# Approximate values from a learned model for known or invented materials (not simulated directly)

Y₂NiO₄ (Cmce) / ML-PBEsol+U / ε(0): 26